Throughout this document, values are a machine-learned model's estimates of what the named functional would produce, not calculations or measurements. Some random noise has been added.

For a pair made of a zirconium substitutional and a chlorine substitutional in Si, the binding energy (positive if they attract) (between neutral defects) at the ML-predicted HSE06 level of theory is about 2.60 eV.
Q: What is the ML-predicted HSE06 E<sub>b</sub> for neutral defects (positive if bound) for the complex formed by Al on a lattice site and a Na interstitial defect in Si? A: 1.8 eV.
Here the impurity-modified work of separation for the Ag(001)/Ta-ended Ta2B(001) interface after the addition of sulfur at a coverage of 2/3 ML (remark: not checked against measurements) is given by ML-predicted r2SCAN as about 0.63 J/m².
The short answer is that the ML-predicted r2SCAN work of adhesion (energy per area to part the interface into relaxed surfaces, leaving the impurity where the energy is lower) for Pd(001) deposited over an amount of oxygen equivalent to 0.92 ML on SrMoO3(110) (remark: not checked against measurements) is 1.55 J/m².
For the relaxed work of separation (cost per unit area of detaching the film, with the impurity on the more favourable face) for NiSi(210) covered first with an amount of sulfur equivalent to 1.88 ML and then with Bi(0001) (remark: this method has passed no lab check, and failed one on pairs that react), the ML-predicted r2SCAN+rVV10 value is 0.4 J/m².
Q: What is the ML-predicted r2SCAN segregation energy (negative when the best interface site is more stable than a site inside the semiconductor) for one tantalum atom in an interstitial position at the junction of V5Si3 and Ge(001) (remark: an idealized interface)? A: -3.8 eV.
Checked the ML-predicted r2SCAN+rVV10 interfacial work of separation (both surfaces relaxed, impurity retained by the one that binds it more strongly) for a film of Ba(110) on Y-ended YB2(11-21) with 2.5e14 atoms/cm² of sulfur at the interface (remark: this method has passed no lab check, and failed one on pairs that react) and got about 1.1 J/m².
With exchange and correlation described by ML-predicted HSE06, the pairing energy (isolated defects minus complex) for neutral defects for Br on As's site next to interstitial W in zinc-blende GaAs (F-43m) is about 0.1 eV.
System: the Cr_{W}–Ge_{W} pair in 2H-tungsten diselenide; functional: ML-predicted HSE06; binding energy (positive if they attract) (between neutral defects): 0.66 eV.
When a defect pair of a copper-for-silicon substitution and an interstitial silver atom in HfSiO4 (hafnium silicate) (No. 141) is treated with ML-predicted HSE06, the pair binding energy for neutral pair from neutral constituents (energy released on pairing) is about 6.1 eV.
Within ML-predicted HSE06, the binding energy Eb (neutral pair from neutral constituents, positive means attraction) for the Nb_Ga-H_i complex in zincblende gallium antimonide comes to 1.4 eV.
Turning to Ge on B's site next to interstitial Al in h-BN (P63/mmc), the ML-predicted HSE06 binding energy of the complex (neutral defects, positive means attraction) amounts to 4.5 eV.
Within the ML-predicted HSE06 approximation, the binding energy of the complex for neutral defects (positive means attraction) for the O–Cd complex (O_Ge–Cd_Ge) in zinc-blende Si0.5Ge0.5 (an ordered alloy) takes the value 1.50 eV.
Next is a vacancy of In next to Ta on In's site in CuAu-I ordered InGaAs2 (P-4m2, an ordered alloy), where ML-predicted HSE06 puts the pair binding energy (neutral defects, energy cost of separating the pair) at 0.8 eV.
The ML-predicted HSE06 number for the binding energy of the complex for neutral pair from neutral constituents (positive if bound) of the Ge-Fe pair (Ge_Sn–Fe_Sn) in tetragonal SnO is about 0.1 eV.
